junction between In0.9375Ga0.0625As0.9375Sb0.0625 and Al0.75Ga0.25P0.3125Sb0.6875, strained to InP (001)
functional: ML-HSE06 + spin-orbit coupling
remark: this method failed a lab check
electron barrier from the first layer into the second: 1.06 eV

Sc-Rh-Ga compound Sc5Rh4Ga (space group No. 123)
functional: ML-r2SCAN
predicted band gap: 0.00 eV

amorphous Sb83Al17 oxynitride with 7% N
functional: ML-r2SCAN
remark: a learned potential made the glass
formation energy: -1.79 eV/atom

Ag(001) on MgF2(101) (rutile structure)
functional: ML-r2SCAN+rVV10 with HSE06 band edges
electron barrier: 2.90 eV

Cu3Fe2Ga (space group P4/mmm)
functional: ML-r2SCAN
formation energy: 0.01 eV per atom

Al11Fe2BC (space group No. 71)
functional: ML-r2SCAN
phonon-limited resistivity at 300 K: 54 μΩ cm

rubidium barium strontium oxide RbBa23Sr8O32 (space group No. 123)
functional: ML-r2SCAN
shear modulus: 39.2 GPa

Ba0.5Ca0.5SnO3/CaHf0.25Sn0.75O3 on SrTiO3(001)
functional: an ML model of a dielectric-dependent hybrid + spin-orbit coupling
remark: this method failed a lab check
hole barrier from the first layer into the second: -0.03 eV

PdCSe2S2 (space group No. 160)
functional: ML-r2SCAN
shear modulus: 8.2 GPa

TlGdOSe (space group No. 129)
functional: ML-r2SCAN
electronic permittivity: 7.68

BAs(001) with a ScAg4 overlayer
functional: ML-r2SCAN
interface energy: 0.38 J/m²

MnNbWO6 (space group P42nm)
functional: ML-r2SCAN+U
hole mass: 4.0 m_e